{"formula": "film of CaCd2P2(0001) (P-3m1) on PtS2(0001) (P-3m1)", "xc": "ML-r2SCAN+rVV10", "remark": "this method failed a lab check", "ideal work of separation [J/m^2]": 0.56}
{"formula": "film of Mo2N(001) (I4_1/amd) on ZnIn2Se4(001) (I-4)", "xc": "ML-r2SCAN+rVV10", "remark": "this method failed a lab check", "ideal work of separation [J/m^2]": 1.83}
{"formula": "I4/mmm In(110) on Fm-3m PbSe(100)", "xc": "ML-r2SCAN+rVV10", "remark": "this method failed a lab check", "ideal work of separation [J/m^2]": 0.56}
{"formula": "Fm-3m Al(110) on I4/m Nb5Se4(110)", "xc": "ML-r2SCAN+rVV10", "remark": "this method failed a lab check", "ideal work of separation [J/m^2]": 1.19}
{"formula": "film of PrMg2(111) (Fd-3m) on CaO(100) (Fm-3m)", "xc": "ML-r2SCAN+rVV10", "remark": "this method failed a lab check", "ideal work of separation [J/m^2]": 0.83}
{"formula": "film of Cu(111) (Fm-3m) on TiO2(100) (P4_2/mnm)", "xc": "ML-r2SCAN+rVV10", "remark": "this method failed a lab check", "ideal work of separation [J/m^2]": 0.79}
{"formula": "film of TiO2(110) (P4_2/mnm) on InTe(110) (Fm-3m), coincidence cell 2", "xc": "ML-r2SCAN+rVV10", "remark": "this method failed a lab check", "ideal work of separation [J/m^2]": 0.52}
{"formula": "film of HgCdTe2(100) (P-4m2) [zincblende (110)] on TaON(100) (P2_1/c)", "xc": "ML-r2SCAN+rVV10", "remark": "this method failed a lab check", "ideal work of separation [J/m^2]": 0.46}
{"formula": "film of C(110) (Fd-3m) on GaAs(110) (F-43m)", "xc": "ML-r2SCAN+rVV10", "remark": "this method failed a lab check", "ideal work of separation [J/m^2]": 2.75}
{"formula": "film of Mg(0001) (P6_3/mmc) on SrSe(100) (Fm-3m)", "xc": "ML-r2SCAN+rVV10", "remark": "this method failed a lab check", "ideal work of separation [J/m^2]": 0.46}
{"formula": "film of Pd13Te3(100) (Fd-3m) on SiO2(10-11) (P3_221), coincidence cell 3", "xc": "ML-r2SCAN+rVV10", "remark": "this method failed a lab check", "ideal work of separation [J/m^2]": 1.66}
{"formula": "film of HfTe3(001) (P2_1/m) on BaNiF6(10-10) (R-3m)", "xc": "ML-r2SCAN+rVV10", "remark": "this method failed a lab check", "ideal work of separation [J/m^2]": 0.41}
{"formula": "film of Al2O3(100) (C2/m) on As2Te3(001) (C2/m)", "xc": "ML-r2SCAN+rVV10", "remark": "this method failed a lab check", "ideal work of separation [J/m^2]": 0.29}
{"formula": "film of AgInTe2(110) (I-42d) on ThP(100) (Fm-3m)", "xc": "ML-r2SCAN+rVV10", "remark": "this method failed a lab check", "ideal work of separation [J/m^2]": 0.98}
{"formula": "Fm-3m SrTe(100) on F-43m LiZnP(110)", "xc": "ML-r2SCAN+rVV10", "remark": "this method failed a lab check", "ideal work of separation [J/m^2]": 0.47}
{"formula": "film of Al(111) (Fm-3m) on MgTe2(110) (Pa-3)", "xc": "ML-r2SCAN+rVV10", "remark": "this method failed a lab check", "ideal work of separation [J/m^2]": 0.84}
{"formula": "film of HoAuSn(110) (F-43m) on ZrOS(110) (P2_13)", "xc": "ML-r2SCAN+rVV10", "remark": "this method failed a lab check", "ideal work of separation [J/m^2]": 1.52}
{"formula": "film of Ag(100) (Fm-3m) on ScSb(100) (Fm-3m)", "xc": "ML-r2SCAN+rVV10", "remark": "this method failed a lab check", "ideal work of separation [J/m^2]": 1.40}
{"formula": "film of Ta2Te3(20-1) (C2/m) on Cu2O(111) (Pn-3m)", "xc": "ML-r2SCAN+rVV10", "remark": "this method failed a lab check", "ideal work of separation [J/m^2]": 0.71}
{"formula": "film of SiO2(101) (I-42d) on Zn2SiO4(11-20) (R-3)", "xc": "ML-r2SCAN+rVV10", "remark": "this method failed a lab check", "ideal work of separation [J/m^2]": 2.33}
{"formula": "film of Ta2Te3(20-1) (C2/m) on Dy2O3(110) (Ia-3)", "xc": "ML-r2SCAN+rVV10", "remark": "this method failed a lab check", "ideal work of separation [J/m^2]": 0.42}
{"formula": "film of Cu3TaTe4(110) (P-43m) on Pt3Te4(0001) (R-3m)", "xc": "ML-r2SCAN+rVV10", "remark": "this method failed a lab check", "ideal work of separation [J/m^2]": 0.53}
{"formula": "film of Cu3Sn(001) (Pmmn) on Nb2AlC(0001) (P6_3/mmc)", "xc": "ML-r2SCAN+rVV10", "remark": "this method failed a lab check", "ideal work of separation [J/m^2]": 3.70}
{"formula": "film of PrAlO3(01-12) (R-3c) on Zr2SiN(10-10) (P6_3/mmc)", "xc": "ML-r2SCAN+rVV10", "remark": "this method failed a lab check", "ideal work of separation [J/m^2]": 1.85}